Estimates, from a fitted model

# ML-estimated Debye temperature [K]; ML-estimated formation enthalpy [eV atom⁻¹]
PrOs1.25Si1.75C | 374 -0.58
Zr2Nd | 210 -0.06
In5Pd6F3 | 227 -1.05
RhIn5Zr | 237 -0.46
IrLa | 165 -0.65
Ni0.97Co0.03 | 471 -0.01
Ir2AgNbO7 | 369 -1.36
Sr3As4Sn2 | 243 -0.88
CaSiRu | 330 -0.66
ScZn2CuSe4 | 237 -1.02
SrNiS2 | 333 -1.36
Cu2BaGeS2Se2 | 263 -0.91
Sc2.66Rh3.5Ni1.5B2 | 403 -0.80
Ti2CSe (P63/mmc) | 619 -1.21
Mg2P | 470 -0.59
BN0.96Sb0.04 | 1129 -1.21
CePPt | 250 -1.44
RhPdTb | 250 -0.80
MnSi2 | 729 -0.28
CrSeBr | 213 -0.86
NaFeHSO5 | 433 -1.68
CrSiS3 | 337 -0.86
RuErGe | 295 -0.77
In2Ti2Tb3 | 241 -0.41